These calculated values have been blurred a little, so none is exact.

We consider monoclinic Sc<sub>2</sub>Si<sub>2</sub>O<sub>7</sub>(110) on a tetragonal GeO<sub>2</sub>(100) substrate, for which the approximate r2SCAN+rVV10 with HSE06 band edges valence offset (film less substrate) is 0.14 eV.
System: rhombohedral KHoS<sub>2</sub>(0001) on a trigonal InSiTe<sub>3</sub>(0001) substrate (remark: 4f levels left out); functional: approximate r2SCAN+rVV10 with HSE06 band edges; valence offset (film less substrate): about 0.8 eV.
With the approximate r2SCAN+rVV10 with HSE06 band edges functional, the valence offset (film less substrate) for Pnma SrY2O4(001) on Fm-3m SrSe(100) works out to about -1.3 eV.
The predicted valence offset (film less substrate) for hexagonal BaAgSb(10-10) on a trigonal BiPO<sub>4</sub>(10-10) substrate, using approximate r2SCAN+rVV10 with HSE06 band edges, is about 4.23 eV.
Our approximate r2SCAN+rVV10 with HSE06 band edges estimate of the valence offset (film less substrate) for orthorhombic CsS(011) on a tetragonal SrHBr(001) substrate is 3.45 eV.
The approximate r2SCAN+rVV10 with HSE06 band edges functional places the valence offset (film less substrate) for trigonal CaCd<sub>2</sub>P<sub>2</sub>(0001) on a chalcopyrite AgGaTe<sub>2</sub>(110) substrate at about -0.6 eV.
According to approximate r2SCAN+rVV10 with HSE06 band edges, the valence offset (film less substrate) for SnSe(010) (Cmcm) on an orthorhombic MgB<sub>4</sub>(001) substrate equals about -0.5 eV.
Q: What is the approximate r2SCAN+rVV10 with HSE06 band edges valence offset (film less substrate) for spinel Co<sub>3</sub>O<sub>4</sub>(110) on a tetragonal AlGaAs<sub>2</sub>(112) [zincblende (110)] substrate? A: about -1.9 eV.
Our approximate r2SCAN+rVV10 with HSE06 band edges estimate of the valence offset (film less substrate) for InSe(0001) (P6<sub>3</sub>/mmc) on a trigonal SrZn<sub>2</sub>P<sub>2</sub>(0001) substrate is about -1.16 eV.
